Machine-learned estimates follow: all values approximate what the named method would give, and none is a calculation or measurement. Some random noise has been added.

For the complex binding energy (sum of the two neutral formation energies minus that of the neutral pair) of B substituting for Si next to the S_Ge substitutional defect in SiGe, ordered as zinc blende (the real alloy is random), ML-HSE06 yields 1.8 eV.
Modelling the Os(0001)/B-type pentoxide-type Nb2O5(111) interface with 9.9 Mn atoms per square nanometre (remark: this method failed a lab check: a work of adhesion's change between two substrates) with ML-r2SCAN+rVV10, one finds that the relaxed interfacial work of separation is 2.6 J/m².
As for the first-neighbour pair formed by an extra Li atom between lattice sites and one Pt atom in an interstitial position in Ge (Fd-3m), the neutral-state binding energy with ML-HSE06 comes out at about 1.1 eV.
Based on ML-r2SCAN+rVV10, the relaxed work of adhesion for an interface holding 3.1 Mg atoms per square nanometre between Pd(001) and Sr-ended orthorhombic perovskite-type SrSnO3(010) (remark: this method failed a lab check: a work of adhesion's change between two substrates) is estimated at about 1.7 J/m².
When an overlayer of Cu(111) on corundum-type Al2O3(0001) with 12.8 B atoms per square nanometre at the buried interface (remark: not checked against measurements) is treated with ML-r2SCAN, the relaxed separation work is about 0.96 J/m².
System: the C_Si substitutional defect at an interface site in the CaGe/Si(110) stack (remark: an idealized interface); functional: ML-r2SCAN; interface segregation energy (lowest-energy interface site minus semiconductor bulk site): about -0.7 eV.
Using ML-r2SCAN, we find that the minimum segregation energy (interface minus semiconductor interior, at the most favourable site) for P substituting for Ge placed at the PtGa2-on-Ge(111) interface (remark: an idealized interface) is -1.1 eV.
In ML-HSE06, the defect-defect binding energy associated with germanium in which an empty Ge lattice site has captured the Cl_i defect (remark: all defects neutral) is about 2.02 eV.
Our ML-r2SCAN estimate of the relaxed separation work (lower of the values for leaving the impurity on the film or on the substrate) for an overlayer of Al(111) on ε-TaN-type TaN(11-20) with 1.0e15 atoms/cm² of O at the buried interface (remark: not checked against measurements) is about 1.4 J/m2.
